Predictions of a model fitted to DFT for real and hypothetical materials (not calculations):

crystal; space group; method; abs. cross section per particle volume (small sphere in water, 700–1350 nm) [μm²/μm³]
tetragonal Ge3La2Ni4Zn; P-4m2, #115; ML-DFT-r2SCAN; 7.1
tetragonal As20Pb25Sr2Zr3; P4/mmm, #123; ML-DFT-r2SCAN; 3.3
tetragonal Ag7Al16Pd12RhSn4; P-4m2, #115; ML-DFT-r2SCAN; 4.4
rhombohedral Ir8TeY3; R3m, #160; ML-DFT-r2SCAN; 2.8
TmRu4B4; I41/acd; ML-DFT-r2SCAN; 3.3
tetragonal Cu5In; P4/mmm, #123; ML-DFT-r2SCAN; 1.2
trigonal BaSc6Se9; P-31m, #162; ML-DFT-r2SCAN; 9
Co3RuB4; Imm2; ML-DFT-r2SCAN; 4.1
Hf3N2; R-3m; ML-DFT-r2SCAN; 5.4
SrMg2GaC; I4mm; ML-DFT-r2SCAN; 8.5
monoclinic Al4Cu2Mg3; C2/m, #12; ML-DFT-r2SCAN; 2.9
tetragonal AlF2Rh3; P4/mmm, #123; ML-DFT-r2SCAN; 4.8
orthorhombic Fe2Nb3Pt4Si3Y2; Immm, #71; ML-DFT-r2SCAN; 4.6
rhombohedral AsCa2Ni3; R-3m, #166; ML-DFT-r2SCAN; 5.4
Sr2Pd8As; Amm2; ML-DFT-r2SCAN; 5.0
orthorhombic BTaZn; Cmcm, #63; ML-DFT-r2SCAN; 4.8
YZrCo2Ga4; Amm2; ML-DFT-r2SCAN; 5.3
tetragonal Ag4CuMg5; P4/mmm, #123; ML-DFT-r2SCAN; 3.4
cubic Cu2HfIn; Fm-3m, #225; ML-DFT-r2SCAN; 6.6
CaScZn10; Pmmm; ML-DFT-r2SCAN; 5.9
Ba2RhIr; R3m; ML-r²SCAN+rVV10; 6.7
Y8ErScSbPSe4; R3m; ML-r²SCAN+rVV10; 9
rhombohedral Ge2La3; R-3, #148; ML-DFT-r2SCAN; 5.0
rhombohedral AsBi2Sb; R3m, #160; ML-r²SCAN+rVV10; 2.7
trigonal Ca2Pt3Rh; P3m1, #156; ML-DFT-r2SCAN; 4.2
orthorhombic Au3Dy3Mg34RhZn6; Fmmm, #69; ML-DFT-r2SCAN; 3.0
Sr4La3Y5BiSe14; Cmmm; ML-r²SCAN+rVV10; 9
tetragonal Al2Ge6YZn3; P4/nmm, #129; ML-DFT-r2SCAN; 2.7
tetragonal Al2Ga2Sr; P4/nmm, #129; ML-DFT-r2SCAN; 5.0
La12Fe6Zn; Im-3; ML-DFT-r2SCAN; 4.2
monoclinic Ge2In3Sr2; C2/m, #12; ML-DFT-r2SCAN; 4.7
hexagonal AlInZn2Zr2; P-6m2, #187; ML-DFT-r2SCAN; 5.3